Estimates, from a fitted model

# ML-estimated bulk modulus [gigapascals]; ML-estimated Young's modulus [GPa]; ML-estimated volume per atom [Å³]
Ag<sub>0.982</sub>Li<sub>0.02</sub>Ga<sub>1.024</sub>Si<sub>1.979</sub>O<sub>6</sub> 124 148 11.36
EuSO<sub>4</sub> (europium(II) sulfate) 76 96 12.63
Al2NiS4 52 76 18.37
BaFe2Br8 16.2 20.0 30.7
Ge0.3P0.32Pd3Pb0.7 142 128 15.89
GeWO<sub>4</sub> 189 239 10.74
Sr<sub>2</sub>Ba<sub>2</sub>ZnSe<sub>2</sub>O<sub>2</sub> 51 71 24.9
Mn<sub>0.976</sub>Al<sub>0.011</sub>Ca<sub>0.003</sub>Mg<sub>0.001</sub>CO<sub>3</sub> 112 117 10.31
Cs<sub>3</sub>Bi<sub>7</sub>Te<sub>12</sub> 24.5 35.9 38.5
Rb<sub>3</sub>P (rubidium phosphide) 14.4 14.0 40.6
Cs<sub>3</sub>Ni<sub>2</sub>F<sub>7</sub> 31.6 39.5 18.63
Zn<sub>3</sub>O<sub>4</sub> 150 126 11.28
Re0.9Fe0.1 364 444 14.38
AlW2C 262 293 12.84
Fe<sub>0.95</sub>Mn<sub>0.0423</sub>Ge<sub>0.0027</sub>Sr<sub>0.005</sub>CO<sub>3</sub> 117 110 9.95
In<sub>4</sub>SnSe<sub>7</sub> 29.3 38.1 28.2